# Neural-network predictions for materials that may not exist (not first-principles results)

With ML-r2SCAN, we obtain for a neutral O monovacancy in SrGa₄O₇ (No. 176) (oxygen chemical potential at its upper limit) a change in total magnetic moment of 0.01 Bohr magnetons.